According to ML-DFT-r2SCAN, a neutral Sb vacancy in BiSbO4 [P-1] (Sb-rich) has a formation energy of the unrelaxed defect of 14.6 eV.